# Approximate values from a learned model for real and hypothetical materials (not first-principles results)

At the ML-r2SCAN+rVV10 level, Si₁₂.₃B₁₁.₆Ti₈.₁Na₆.₆O₆₁.₅ glass (remark: a learned potential made the glass) shows a density ρ of 2.5 g/cm3. According to ML-r2SCAN+rVV10, amorphous Nb44Fe35Si21 oxide (remark: a learned potential made the glass) has a density ρ of 4.0 g/cm3. At the ML-DFT (r2SCAN) level, glassy NiB (atomic ratio Ni:B = 68:32) (remark: a learned potential made the glass) shows a density ρ of 8.0 g/cm3. According to ML-DFT (r2SCAN), NiN glass (atomic ratio Ni:N = 79:21) (remark: a learned potential made the glass) has a density ρ of 8.0 g/cm3. According to ML-DFT (r2SCAN), glassy FeNbB (atomic ratio Fe:Nb:B = 81:11:8) (remark: a learned potential made the glass) has a density ρ of 7.7 g/cm3. At the ML-r2SCAN+rVV10 level, Sn₂₀.₉Ga₅.₉Ta₅.₂K₂.₈O₆₅.₂ glass (remark: a learned potential made the glass) shows a density ρ of 6.4 g/cm3. At the ML-r2SCAN+rVV10 level, amorphous Ge18Si82 (remark: a learned potential made the glass) shows a density ρ of 3.9 g/cm3. According to ML-r2SCAN+rVV10, B₁₉.₄Si₁₃.₄Al₄.₅O₆₂.₇ glass (remark: a learned potential made the glass) has a density ρ of 2.1 g/cm3. According to ML-r2SCAN+rVV10, Al₁₅.₇Hf₁₃.₄La₈.₂O₆₂.₇ glass (remark: a learned potential made the glass) has a density ρ of 6.4 g/cm3. According to ML-r2SCAN+rVV10, Al₂₀.₉Zr₁₀.₁P₅O₆₄ glass (remark: a learned potential made the glass) has a density ρ of 3.7 g/cm3. According to ML-r2SCAN+rVV10, amorphous Fe76Ti24 oxide (remark: a learned potential made the glass) has a density ρ of 4.8 g/cm3. At the ML-r2SCAN+rVV10 level, amorphous Sb14Ge4Te57S25 (remark: a learned potential made the glass) shows a density ρ of 5.1 g/cm3. According to ML-r2SCAN+rVV10, amorphous La88Si12 oxynitride with 66% N (remark: a learned potential made the glass) has a density ρ of 6.0 g/cm3. According to ML-r2SCAN+rVV10, Si₂₁.₁Al₈.₂B₆.₄O₆₄.₂ glass (remark: a learned potential made the glass) has a density ρ of 2.3 g/cm3. At the ML-r2SCAN+rVV10 level, Ti₁₆Y₁₀.₉P₇.₁O₆₆ glass (remark: a learned potential made the glass) shows a density ρ of 4.1 g/cm3. According to ML-r2SCAN+rVV10, GaHfSe glass (atomic ratio Ga:Hf:Se = 39:20:41) (remark: a learned potential made the glass) has a density ρ of 7.1 g/cm3. According to ML-DFT (r2SCAN), glassy ZrYAl (atomic ratio Zr:Y:Al = 58:23:19) (remark: a learned potential made the glass) has a density ρ of 5.4 g/cm3. At the ML-DFT (r2SCAN) level, glassy ZrTaB (atomic ratio Zr:Ta:B = 44:19:37) (remark: a learned potential made the glass) shows a density ρ of 8.2 g/cm3. At the ML-r2SCAN+rVV10 level, Ca₁₁.₈B₁₁.₃Si₁₀.₅Al₁₀O₃₉.₄N₁₆.₉ glass (remark: a learned potential made the glass) shows a density ρ of 2.7 g/cm3. At the ML-r2SCAN+rVV10 level, Ta₁₅.₅Al₁₂.₂La₆.₁O₆₆.₂ glass (remark: a learned potential made the glass) shows a density ρ of 6.4 g/cm3. At the ML-r2SCAN+rVV10 level, Nb₂₂Hf₇.₇O₇₀.₃ glass (remark: a learned potential made the glass) shows a density ρ of 5.3 g/cm3. According to ML-r2SCAN+rVV10, Si₁₇.₇Nb₁₃.₄O₆₈.₉ glass (remark: a learned potential made the glass) has a density ρ of 3.1 g/cm3. According to ML-r2SCAN+rVV10, GeAsSe glass (atomic ratio Ge:As:Se = 57:18:25) (remark: a learned potential made the glass) has a density ρ of 5.0 g/cm3. At the ML-r2SCAN+rVV10 level, La₂₀In₂₀O₆₀ glass (remark: a learned potential made the glass) shows a density ρ of 6.5 g/cm3. At the ML-r2SCAN+rVV10 level, amorphous Ge12Te57Se31 (remark: a learned potential made the glass) shows a density ρ of 5.2 g/cm3. At the ML-r2SCAN+rVV10 level, non-crystalline 86.2SiO2·11.3GeO2·2.6In2O3 (remark: a learned potential made the glass) shows a density ρ of 2.6 g/cm3. At the ML-DFT (r2SCAN) level, amorphous Co70Si17B13 (remark: a learned potential made the glass) shows a density ρ of 7.7 g/cm3. According to ML-r2SCAN+rVV10, Si₂₉.₃Ge₄O₆₆.₇ glass (remark: a learned potential made the glass) has a density ρ of 2.4 g/cm3. According to ML-DFT (r2SCAN), glassy WNi (atomic ratio W:Ni = 76:24) (remark: a learned potential made the glass) has a density ρ of 16.6 g/cm3. At the ML-r2SCAN+rVV10 level, amorphous Ti89Bi11 oxide (remark: a learned potential made the glass) shows a density ρ of 4.6 g/cm3. According to ML-DFT (r2SCAN), glassy MnTaSi (atomic ratio Mn:Ta:Si = 72:9:19) (remark: a learned potential made the glass) has a density ρ of 7.1 g/cm3. At the ML-DFT (r2SCAN) level, glassy CoZrNb (atomic ratio Co:Zr:Nb = 80:11:9) (remark: a learned potential made the glass) shows a density ρ of 8.6 g/cm3.